Predictions of a model fitted to DFT for known or invented materials (not simulated directly)

formula	symmetry	functional	remark	result
Si₀.₃₄₅C₀.₆₅₅:H glass (16 at.% H, density 1.889 g/cm³)	-	ML-r²SCAN+rVV10	a learned potential made the glass	Young's modulus 116 GPa
Nb3O2F16	C2/m, No. 12	ML-r²SCAN+rVV10	-	hole mass 25.4 m_e
amorphous silicon lanthanum oxynitride (Si0.89La0.11O1.538N0.271)	-	ML-HSE06	a learned potential made the glass	estimated gap with tail states 4.80 eV
tungsten on top of AlGaN2(0001)	-	ML-r²SCAN with HSE06 band edges	this method failed a lab check	electron barrier 1.56 eV